## In4AsP3 (Amm2), S on P's site
ML-r2SCAN+rVV10 with HSE06 band edges results
remark: further charges may be stable
(1+/0) defect level above the top of the valence band: 1.08 eV

## GaN (P63mc), Zn on Ga's site
ML-r2SCAN with HSE06 band edges results
remark: further charges may be stable
(1+/0) defect level above the top of the valence band: 0.01 eV

## La3CuSiS7 (P63), Y on La's site
ML-DD-RSH-CAM results
remark: further charges may be stable
(1+/0) defect level above the top of the valence band: 0.26 eV

## ordered CuAlSe0.5S1.5 (#5), Nd replacing Cu
ML-HSE results
remark: further charges may be stable; 4f levels left out
(1+/0) defect level above the top of the valence band: 1.90 eV

## Sn3TiO8 (#71), Sn monovacancy
ML-HSE results
remark: further charges may be stable
(1+/0) defect level above the top of the valence band: 1.26 eV

## CoRb3O2 (#62), Ni replacing Co
ML-r2SCAN with HSE06 band edges results
remark: further charges may be stable
(1+/0) defect level above the top of the valence band: 0.72 eV

## SiAs2 (Pbam), Se on As's site
ML-r2SCAN+rVV10 with HSE06 band edges results
remark: further charges may be stable
(1+/0) defect level above the top of the valence band: 1.24 eV

## barium pyrovanadate (#12), interstitial H
ML-r2SCAN with HSE06 band edges results
remark: further charges may be stable
(1+/0) defect level above the top of the valence band: 3.43 eV

## Zr2ON2 (#12), O monovacancy
ML-DD-RSH-CAM results
remark: further charges may be stable
(1+/0) defect level above the top of the valence band: 2.61 eV

## AlSrSiO4F (#15), Nd replacing Sr
ML-r2SCAN with HSE06 band edges results
remark: further charges may be stable; 4f levels left out
(1+/0) defect level above the top of the valence band: 6.10 eV

## zinc orthotitanate (#95), interstitial H
ML-r2SCAN with HSE06 band edges results
remark: further charges may be stable
(1+/0) defect level above the top of the valence band: 3.59 eV

## bismuth(III) selenide (#12), Zr replacing Bi
ML-r2SCAN+rVV10 with HSE06 band edges results
remark: further charges may be stable
(1+/0) defect level above the top of the valence band: 0.81 eV